Properties predicted by machine learning for materials that may not exist (not simulated directly).

a (001)-oriented C₁₁H₁₆N₄O₅ surface [P2₁] was studied in ML-r²SCAN, where its ionization potential equals 5.64 eV.

a-As₅₈S₂₂Se₂₀ was studied in ML-r2SCAN with HSE06's shift (remark: a learned potential made the glass; this method failed a lab check), where its predicted Eg (Tauc) equals 1.45 eV.

The (0001) surface of Bi2Ge2Se5 [P-3m1] was studied in ML-RPBE, where its RPBE adsorption energy of H equals 1.19 eV.

amorphous Ge40Sb13Te35Se12 was studied in ML-HSE06 (remark: a learned potential made the glass), where its predicted energy gap excluding band tails equals 1.29 eV.

Within ML-r2SCAN+U, K5NaNi5(P2O7)4 [P1] is found to have a mean linear CTE at room temperature of 13.7 10⁻⁶/K.

CaY2Cu3 [P4/mmm] was studied in ML-r²SCAN, where its Drude plasma energy ħΩ_p equals 4.79 eV.

Within ML-DD-r2SCANH with spin-orbit coupling, Ca₂Nb₂O₇ [Pna2₁] is found to have a predicted E_gap of 5.27 eV.

Within ML-r2SCAN+rVV10, BaAs₂ZnSe₄ [Cmcm] is found to have a hole effective mass mh* of 0.55 m_e.

TaReO₆ [P3̄m1] was studied in ML-PBEsol+U, where its static relative permittivity equals 34.2.

Within ML-r2SCAN+rVV10, the monolayer PbI₂/NbS₂ interface is found to have a work of adhesion W_adh for rigid separation of 0.20 J m⁻².

the a-Al₂O₃/IrNi interface, with 7 interfacial O atoms per nm² was studied in ML-r²SCAN (remark: a learned potential made the glass), where its work of adhesion Wad for rigid separation equals 1.69 J m⁻².

Within ML-r2SCAN+rVV10, MoNF₃ [P1̄] is found to have an elastic shear modulus of 11.8 GPa.